Note: every value here is a machine-learned estimate of the named method's result; none was calculated or measured. Some random noise has been added.

Our ML-estimated r2SCAN+rVV10 estimate of the impurity-modified work of separation for an interface holding an amount of carbon equivalent to 1/2 ML between Ru(0001) and ε-TaN-type TaN(11$\bar{2}$0) (remark: this method has passed no lab check, and failed one on pairs that react) is about 2.5 J m-2.
The ML-estimated DFT-HSE06 data give the attachment energy (one extra neutral interstitial joining a neutral cluster, positive if bound) for α-Ge containing chlorine at an interstitial site attached to a vacancy decorated with four S on adjacent substitutional sites as 2.4 eV.
Density functional theory with ML-estimated DFT-HSE06 puts the binding energy E_b (neutral pair from neutral constituents, positive = bound) for the C-Mn pair (CSi–MnGe) in zinc-blende Si0.5Ge0.5 (ordered alloy phase) at 0.9 eV.
Using ML-estimated DFT-HSE06, we find that the binding energy of the complex for neutral pair from neutral constituents (positive = bound) for a Br-vacancy complex (V$_{C}$–Br$_{C}$) in diamond (carbon) is 11.8 eV.
For the Mo(110)/Ni$_2$Si(100) junction incorporating 9.0 atoms of zirconium per square nanometre (remark: not checked against measurements), ML-estimated DFT-r2SCAN gives the work of separation as 3.8 J m-2.
The entry for an interface holding 0.67 ML of hydrogen between Nb(110) and polar orthorhombic hafnia-type HfO$_2$(210) (remark: this method failed a lab check: a work of adhesion's change between two substrates) records the ML-estimated r2SCAN+rVV10 work of separation after relaxation as 1.2 J m-2.
The ML-estimated DFT-r2SCAN data give the work of separation (relaxed, with the impurity staying on whichever surface gives the lower energy) for the Tl(0001)/CoSi(001) stack with boron at a dose of 4.2e14 cm^-2 between the layers (remark: not checked against measurements) as 1.2 J m-2.
For the complex formed by O in an interstitial position and Si-site F in zinc-blende SiGe (F-43m, an ordered alloy), we find the ML-estimated DFT-HSE06 E_bind for neutral pair from neutral constituents (positive = bound) to be 1.6 eV.
For reference, the ML-estimated r2SCAN+rVV10 impurity-modified work of separation for the Ag(111)/baddeleyite-type HfO$_2$(001) interface with 12.0 oxygen atoms per square nanometre (remark: this method failed a lab check: a work of adhesion's change between two substrates) is about 1.18 J m-2.
Checked the ML-estimated DFT-HSE06 attachment energy (one extra neutral interstitial joining a neutral cluster, positive if bound) for a single iron interstitial trapped by a vacancy with one P on neighbouring lattice sites in Si and got 4.2 eV.
The predicted minimum segregation energy (interface minus semiconductor interior, at the most favourable site) for gallium substituting for Si at the buried interface of a-Hf$_{0.7}$Ga$_{0.3}$O$_{1.85}$-covered SiGe$_3$(001) (remark: an idealized interface; a learned potential made the glass), using ML-estimated DFT-r2SCAN, is 0.3 eV.
Within ML-estimated DFT-r2SCAN, the interface segregation energy for one titanium atom in an interstitial position at an interface site in the Y$_3$Ge$_5$/Si(111) stack (remark: an idealized interface) comes to -0.1 eV.
At the ML-estimated DFT-HSE06 level, the binding energy (neutral defects, positive = bound) for oxygen at the sulfur position adjacent to gold in an interstitial position (O_S–Auᵢ) in 2H-tungsten disulphide is 0.68 eV.
